# A fitted model's guesses for materials that may not exist (not simulated directly)

We ran ML-r2SCAN with HSE06's shift on amorphous In6Ga7Te87 (remark: a learned potential made the glass; this method failed a lab check) and found that its predicted Eg (Tauc) is 0.6 eV.